Surrogate-model predictions

A pair made of the potassium interstitial and fluorine substituting for oxygen (K_i–F_O) in bixbyite In2O3 (space group Ia-3) was studied in ML-estimated hybrid DFT (HSE06), where its complex binding energy for E_F at the CBM (positive means attraction) equals -0.3 eV.